Panel (b): TeMg3O6, room-temperature ML-estimated enthalpy of formation -2.47 eV per atom. Panel (b): As2Os2Se7, room-temperature ML-estimated highest optical phonon frequency 264 cm⁻¹. Panel (b): Sr6LiIn9O20, room-temperature ML-estimated thermal conductivity 5.3 W/m·K. Panel (b): MnCu2O4, room-temperature ML-estimated fundamental gap 1.04 eV.